Approximate values from a learned model for possibly hypothetical materials (not simulated directly)

Task: estimate the ML-DFT (r2SCAN) result for Ca4NdGa3O10 (011) in No. 14.
Answer: surface formation energy 1.22 J/m2

Task: estimate the ML-DFT (r2SCAN) result for Ni8ScP2 in No. 123.
Answer: E_f -0.51 eV atom⁻¹

Task: estimate the ML-DFT (r2SCAN) result for BaW4N5 in No. 123.
Answer: electron-phonon resistivity at 300 K 35.5 micro-ohm cm

Q: What does ML-DFT (r2SCAN) give for the (203) surface of NiPd3Zn2 in P4/mmm?
A: The E_vac − EF is 4.58 eV.

Task: estimate the ML-r2SCAN+rVV10 result for a TiS2 contact to monolayer MoTe2.
Answer: unrelaxed work of separation W_sep 0.32 J/m2

Task: estimate the ML-r2SCAN+rVV10 with HSE06 band edges result for Bi2TeO5(100) on BaSnO3(110).
Answer: valence-band edge of Bi2TeO5 above that of BaSnO3 1.17 eV

Q: What does ML-hybrid DFT (HSE06) give for C12H8AgN2O4 in No. 9?
A: The predicted E_gap is 2.71 eV.

Task: estimate the ML-DFT (r2SCAN) result for Sc3CSe2 (01-12) in No. 164.
Answer: E_vac − EF 3.13 eV

Q: What does ML-r2SCAN+rVV10 give for ruthenium diboride-type OsB2(110) covered by Na(110) (remark: this method failed a lab check)?
A: The ideal work of separation is 1.80 J/m2.

Q: What does ML-DFT (r2SCAN) give for Li42Sc12Ga3Ge13 in P4/mmm?
A: The elastic shear modulus is 39.3 GPa.

Task: estimate the ML-DFT (r2SCAN) result for Cu2SnP2 in No. 164.
Answer: electron-phonon resistivity at 300 K 24.1 micro-ohm cm

Q: What does ML-DFT (r2SCAN) give for the largely disordered YAu/a-HfSiO4 interface, interfacial oxygen 2 nm⁻² (remark: a learned potential made the glass; this method failed a lab check)?
A: The eWF is 3.78 eV.

Q: What does ML-r2SCAN+D4 give for the (10-12) surface plane of Pd (palladium) in No. 154?
A: The surface formation energy is 1.81 J/m2.

Q: What does ML-DFT (r2SCAN) give for InBiO3 in No. 161?
A: The mh* is 3.4 m_0.

Q: What does ML-DFT (r2SCAN) give for Se solute in Ir at 450 K?
A: The free energy of solute segregation to grain boundaries is -1.46 eV.

Q: What does ML-r2SCAN+rVV10 with HSE06 band edges give for RbHoO2(10-11) on MgO(100) (remark: 4f levels left out)?
A: The valence-band edge of RbHoO2 above that of MgO is 0.10 eV.

Task: estimate the ML-hybrid DFT (HSE06) result for Al2Mo(GeO3)3 in No. 15.
Answer: predicted E_gap 3.24 eV

Q: What does ML-DFT (r2SCAN) give for the (100) surface of CrMn2GeN in I4/mcm?
A: The surface formation energy is 1.21 J/m2.

Q: What does ML-r2SCAN and r2SCAN+rVV10 give for MgCdS2 in P-4m2?
A: The ε(0) is 7.4.

Q: What does ML-r2SCAN+rVV10 give for a ZrC(100)/NiO(100) stack (remark: this method failed a lab check)?
A: The ideal work of separation is 2.00 J/m2.

Q: What does ML-DFT (r2SCAN) give for AuTa3O8 (001) in No. 2?
A: The ionization energy is 6.73 eV.

Task: estimate the ML-r2SCAN+rVV10 result for amorphous In54Ge32Zr14 oxide (remark: a learned potential made the glass).
Answer: E_form -2.05 eV atom⁻¹

Task: estimate the ML-DFT (r2SCAN) result for La4LuYV6O24 in No. 22.
Answer: elastic shear modulus 42.4 GPa

Task: estimate the ML-DFT (r2SCAN) result for BeCr2Fe2 (130) in No. 63.
Answer: E_vac − EF 4.31 eV